Machine-learning estimates, not calculations

Calculations on a BiO₂(111) [C2/c]/TeO₂(110) [P4₁2₁2] junction with ML-estimated r2SCAN+rVV10 yield a work of separation per unit area of 1.1 J m⁻². Calculations on a Ca(111) [Fm3̄m]/InGaO₃(101̄2) [P6₃/mmc] junction with ML-estimated r2SCAN+rVV10 (remark: this method failed a lab check: work of separation) yield a work of separation per unit area of 3.3 J m⁻².